ML-r2SCAN and HSE06 gives Ca₂Ru₂O₇ (space group Ima2, No. 46) a total (electronic + ionic) dielectric constant of 35.6.
ML-r2SCAN+rVV10 with HSE06 band edges predicts that a Ni(001) coating on matlockite-type BiOCl(001) has an n-type SBH of -0.09 eV.
ML-r2SCAN predicts that MgIr₁₈Ru₉ (space group Cmmm, No. 65) has a compression modulus of 339 GPa.
ML-r2SCAN+U gives ScFeCuBO₅ (space group P1, No. 1) an E_f of -2.35 eV atom⁻¹.
ML-r2SCAN+rVV10 predicts that a-B-W-Al-O-N (cation ratio B:W:Al = 50:34:16, N/(N+O) = 0.17) (remark: a learned potential made the glass) has a formation energy of -2.18 eV atom⁻¹.
ML-r2SCAN with HSE06's shift gives a-SiMgOx (Si:Mg = 88:12) (remark: a learned potential made the glass; this method failed a lab check) an estimated Tauc optical gap of 7.06 eV.
ML-r2SCAN predicts that Hf–Fe–Nb–B amorphous alloy (51 at.% Hf, 33 at.% Fe, 4 at.% Nb and 12 at.% B) (remark: a learned potential made the glass; the modulus is about 15% above a fully relaxed glass's) has an elastic modulus (E) of 105 GPa.
ML-r2SCAN predicts that K₆TeO₆ (space group R3̄, No. 148) has a conduction-band effective mass of 0.49 m_0.